Learned estimates of DFT results for real and hypothetical materials (not simulated directly)

| Formula | Space group | Theory | Remark | Result |
|---|---|---|---|---|
| Cd2MgTe3 | Cc | ML-DFT-HSE06 | - | predicted band-gap energy 2.1 eV |
| NaNb2O4(TaO4) | #19 | ML-DFT-r2SCAN | - | electron effective mass 2.0 mₑ |
| Sc on amorphous ZrO2 with 4.5 O/nm² between them | - | ML-DFT-r2SCAN | a learned potential made the glass; this method failed a lab check | effective work function 3.5 eV |
| KPbB5Se9 | P21/c | ML-DFT-r2SCAN | - | electron effective mass 1.5 mₑ |
| monolayer ZrS3/Co(10-10) | - | ML-r²SCAN+rVV10 | - | unrelaxed separation energy per unit area 3.3 J m⁻² |
| Ta5W4Au | #123 | ML-DFT-r2SCAN | - | predicted band-gap energy 0.0 eV |
| SrTi on top of amorphous ZrO2, with 4.5 O/nm² at the interface | - | ML-DFT-r2SCAN | a learned potential made the glass; this method failed a lab check | effective work function 3.5 eV |
| rhombohedral LaAlO3(10-14) grown on BaBiO3(010), lattice match 3 | - | ML-r²SCAN+rVV10 with HSE06 band edges | - | valence-band edge of LaAlO3 above that of BaBiO3 -1.6 eV |
| Ag3GeS4 | I-42m | ML-DFT-r2SCAN | - | formation energy -0.2 eV per atom |
| glassy Si17.9B17.1Al1.5O63.6 | - | ML-r²SCAN+rVV10 | a learned potential made the glass | per-atom formation energy -2.8 eV per atom |
| Pt3Pb contact to Si(001), with interfacial W | - | ML-DFT-r2SCAN | - | γ_int -1.4 J m⁻² |
| CaCo3C(211) surface | #221 | ML-DFT-PBEsol | - | work function 3.6 eV |